ML estimates for real and hypothetical materials:

Within an ML model of a dielectric-dependent hybrid + SOC, KNbO3/BiAl0.25Sc0.75O3 on SrTiO3(001) (remark: this method failed a lab check) is found to have a hole barrier from the first layer into the second of -0.95 eV.
Within an ML model of a learned potential, melt-quenched amorphous Al–Si–O–N (26.3 at.% Al, 14.8 at.% Si, 38.2 at.% O and 20.6 at.% N) is found to have a density of 2.87 g/cm³.
Rb₂O(100)/LaCuO₂(01-12) was studied in ML-r2SCAN+rVV10 with HSE06 band edges, where its valence offset (film less substrate) equals 2.22 eV.
BaSrCa₅Bi₂SiO₆ (space group #156) was studied in ML-HSE06, where its estimated band gap equals 1.27 eV.
Within ML-r2SCAN, BaMgThTiO6 (space group Pc) (remark: without LO-TO splitting) is found to have a top optical phonon of 729 cm-1.
Within ML-r2SCAN, largely disordered LaNi/a-ZrO₂, with 7 interfacial O atoms per nm² (remark: a learned potential made the glass; this method failed a lab check) is found to have an effective work function of 3.49 eV.
Zinc vacancy migration in ZnS (zinc(II) sulfide) (space group #216) (ion charge: 2, path: the easiest) was studied in ML-r2SCAN on a learned potential's paths, where its migration barrier equals 1.24 eV.
Within ML-r2SCAN+rVV10, TiAgAs₂Se₆ in bilayer form (remark: this method failed a lab check) is found to have a work of separation of 0.314 J/m².
A (110)-oriented surface of MoO(PO₄) (space group #2) (from the bulk band edges) was studied in ML-r2SCAN+U+rVV10, where its ionization energy equals 7.55 eV.
K₂YCl₅ (space group #5) was studied in ML-r2SCAN+U, where its hole mass equals 5.1 m_e.
Within ML-HSE06, V on Ge's site in Ba2Ge (space group Pnma) (remark: further charges may be stable) is found to have a transition level above valence band (+1/0) of 0.10 eV.
Sn(100) bonded to anti-rutile-type Ti₂N(111) was studied in ML-r2SCAN+rVV10 (remark: this method failed a lab check), where its work of separation equals 1.90 J/m².
Sc₃Au₂In₄ (space group #174) was studied in ML-r2SCAN, where its estimated band gap equals 0.00 eV.
Within ML-r2SCAN, quasi-harmonic to first order, SiAs₂O₅ (space group #36) is found to have a mean linear thermal expansion at 300 K by r2SCAN of 11.7 10⁻⁶/K.
PtAlNbO₆ (space group #1) was studied in ML-r2SCAN+U, where its hole mass equals 2.94 m_e.
Within ML-r2SCAN+rVV10, melt-quenched amorphous Al–Ta–O (22.8 at.% Al, 12.3 at.% Ta and 64.9 at.% O) (remark: a learned potential made the glass) is found to have a Young's modulus of 127 GPa.
Within ML-r2SCAN+rVV10 with HSE06 band edges, Ba₂OTe(001)/MgF₂(110) is found to have a valence offset (film less substrate) of 6.06 eV.
Within ML-r2SCAN, the (112) surface of SrMg4Ga (space group Cmcm) is found to have a work function of 3.45 eV.
the AlAsP (18.75% P)–AlGaAs (43.75% Al) heterointerface (substrate: GaAs(001)) was studied in ML-HSE06 + SOC (remark: this method failed a lab check), where its hole barrier from the first layer into the second equals -0.41 eV.
a LiSr₄SiS₄(021) slab (space group #50) was studied in ML-r2SCAN, where its surface energy equals 0.50 J/m2.
Hf₂NpSnTe₁₄ (space group #129) was studied in ML-PBEsol, where its phonon-limited resistivity at 300 K equals 70 μΩ cm.
YTmTa5Co2B16 (space group Cmm2) was studied in ML-r2SCAN, where its energy of formation equals -0.72 eV/atom.
amorphous Hf43Sb13Te3S41 was studied in ML-r2SCAN with HSE06's shift (remark: a learned potential made the glass; this method failed a lab check), where its estimated Tauc gap equals 2.19 eV.
Na₂HfS₃ (space group #130) was studied in ML-HSE06, where its electronic permittivity equals 4.73.